Machine-learning estimates for possibly hypothetical materials (not calculations)

According to ML-r²SCAN, CaMgMnTi3O8 in R3m has a plasma frequency ωp of 1.31 eV. At the ML-r²SCAN level, Au3La3Mg2Pd in Amm2 shows a plasma frequency ωp of 3.41 eV. At the ML-r²SCAN level, ScAu3Ga in C2/m shows a plasma frequency ωp of 4.27 eV. According to ML-r2SCAN+rVV10, S2SnY4 in Cmcm has a plasma frequency ωp of 2.34 eV. At the ML-r²SCAN level, Sc4HfAu5 in P4/mmm shows a plasma frequency ωp of 5.00 eV. At the ML-r²SCAN level, Mn9Nb2Zr in P-6m2 shows a plasma frequency ωp of 1.29 eV. At the ML-r²SCAN level, HfRh2Si in Cmcm shows a plasma frequency ωp of 3.77 eV. At the ML-r²SCAN level, Sr4ZnAl3 in Pmm2 shows a plasma frequency ωp of 2.90 eV. According to ML-r2SCAN, from the Fermi surface, MoAl6 in Cmcm has a ⟨ωp⟩ of 3.25 eV. According to ML-r2SCAN+rVV10, IrNiTe4 in P2/m has a plasma frequency ωp of 4.03 eV. At the ML-r²SCAN level, Sc3Se2Sn in Immm shows a plasma frequency ωp of 3.71 eV. At the ML-r²SCAN level, Ir3PtZr4 in Pmm2 shows a plasma frequency ωp of 3.86 eV.